Neural-network predictions for known or invented materials

When TiMn3 (space group Pmmn, no. 59) is calculated with ML-DFT (r2SCAN), the elastic constant (C12) is 28 GPa.

We ran ML-DFT (r2SCAN) on Ca2SnAu9 (space group Pm-3n, no. 223) and found that its elastic constant (C12) is 97 GPa.

We ran ML-r2SCAN+rVV10 on Co6AgN2 (space group P6_3, no. 173) and found that its elastic constant (C12) is 148 GPa.

We ran ML-r2SCAN+U on Zn2MnSnO6 (space group R-3m, no. 166) and found that its elastic constant (C12) is 142 GPa.